Estimates for ideal, clean interfaces

NaScO2(10-14) with a Ni3B(001) overlayer | ML-predicted r2SCAN+rVV10 (remark: this method failed a lab check: work of separation) | work of interfacial separation: 1.4 J/m2
Co2MnGe(111) with a Pt(111) overlayer | ML-predicted r2SCAN+rVV10 | work of interfacial separation: 4.6 J/m2
Ta2N(10-10) with a Ti2InN(0001) overlayer | ML-predicted r2SCAN+rVV10 | work of interfacial separation: 4.5 J/m2
ScPtSb(100) with an AgLaOS(001) overlayer | ML-predicted r2SCAN+rVV10 | work of interfacial separation: 1.5 J/m2
P63/mmc Ti3SiC2(10-12) on P63/mmc Cd(10-10) | ML-predicted r2SCAN+rVV10 | work of interfacial separation: 1.9 J/m2
MgB9N(10-11) with a TaO2(110) overlayer | ML-predicted r2SCAN+rVV10 (remark: this method failed a lab check: work of separation) | work of interfacial separation: 2.6 J/m2
Pm-3m VTc(100) on P6/mmm TaB2(10-12) | ML-predicted r2SCAN+rVV10 | work of interfacial separation: 5.9 J/m2
Pr2O2S(0001) with a Bi(01-12) overlayer | ML-predicted r2SCAN+rVV10 (remark: this method failed a lab check: work of separation) | work of interfacial separation: 0.5 J/m2
V3Si(100) with a WSi2(001) overlayer | ML-predicted r2SCAN+rVV10 | work of interfacial separation: 4.6 J/m2
Ge2Sb2Te5(0001) with a hexagonal ZnS(0001)A overlayer | ML-predicted r2SCAN+rVV10 | work of interfacial separation: 0.3 J/m2
Pt3Ge(112) with a Cr3Si(110) overlayer | ML-predicted r2SCAN+rVV10 | work of interfacial separation: 5.1 J/m2
Sn(100) with a ScPd3(110) overlayer | ML-predicted r2SCAN+rVV10 | work of interfacial separation: 2.8 J/m2
Ti3O(0001) with a CrO2(101) overlayer | ML-predicted r2SCAN+rVV10 | work of interfacial separation: 5.5 J/m2
SrZnO2(001) with an AlAs(100) overlayer | ML-predicted r2SCAN+rVV10 | work of interfacial separation: 2 J/m2
MgAu(111) with a Sc5Si3(0001) overlayer | ML-predicted r2SCAN+rVV10 | work of interfacial separation: 3 J/m2
monoclinic MoO2(10-1) with a LaZn5(0001) overlayer | ML-predicted r2SCAN+rVV10 | work of interfacial separation: 2 J/m2
Ca(111) on fluorite-structured SrF2(110) | ML-predicted r2SCAN+rVV10 (remark: this method failed a lab check: a work of adhesion's change between two substrates) | work of separation (WoS): 0.6 J/m2
CrB(021) with a TiGa3(001) overlayer | ML-predicted r2SCAN+rVV10 | work of interfacial separation: 5.5 J/m2
LaCu2(10-11) with a NbRu(101) overlayer | ML-predicted r2SCAN+rVV10 | work of interfacial separation: 2.8 J/m2
TmMg(110) with a MgPd(100) overlayer | ML-predicted r2SCAN+rVV10 | work of interfacial separation: 3.4 J/m2
BAs(111)A with a NiAl(111) overlayer | ML-predicted r2SCAN+rVV10 (remark: this method failed a lab check: work of separation) | work of interfacial separation: 2.9 J/m2
BaAg5(10-10) with a NbSe2(0001) overlayer | ML-predicted r2SCAN+rVV10 | work of interfacial separation: 1.6 J/m2
monoclinic MoO2(10-1) with a ZrSi2(001) overlayer | ML-predicted r2SCAN+rVV10 | work of interfacial separation: 2 J/m2
I4/mmm Mn2Au(001) on Fm-3m Rb2O(110) | ML-predicted r2SCAN+rVV10 (remark: this method failed a lab check: work of separation) | work of interfacial separation: 1.2 J/m2
P-3m1 Ta2C(01-11) on Fm-3m CsF(110) | ML-predicted r2SCAN+rVV10 (remark: this method failed a lab check: work of separation) | work of interfacial separation: 0.8 J/m2
P63/mmc Ti2AlC(0001) on P6422 TaSi2(10-10) | ML-predicted r2SCAN+rVV10 | work of interfacial separation: 4.1 J/m2
MnAl(201) with a Pt(110) overlayer | ML-predicted r2SCAN+rVV10 | work of interfacial separation: 5.5 J/m2
Nb(110) with a PtAl(100) overlayer | ML-predicted r2SCAN+rVV10 | work of interfacial separation: 3.8 J/m2
RbLaO2(10-14) with a HfB2(11-20) overlayer | ML-predicted r2SCAN+rVV10 (remark: this method failed a lab check: work of separation) | work of interfacial separation: 1.3 J/m2
P3121 BeF2(10-10) on R-3c InF3(0001) | ML-predicted r2SCAN+rVV10 | work of interfacial separation: 1.1 J/m2
Na2PtO2(011) with a CdGeAs2(110) overlayer | ML-predicted r2SCAN+rVV10 | work of interfacial separation: 0.5 J/m2
K2SiF6(111) with an YP(100) overlayer | ML-predicted r2SCAN+rVV10 (remark: this method failed a lab check: work of separation) | work of interfacial separation: 0.2 J/m2